Rb2Mg2W3Se12; ML-estimated refractive index; 2.80